Crystal, Symmetry, System, Method, Remark, Defect formation energy at mid-gap [eV]
monoclinic KPO3, "P21/c, monoclinic", "Ba at the K position (Ba_{K}), under the most favorable growth conditions for the defect", ML-r2SCAN with HSE06 band edges, further charges may be stable, 0.05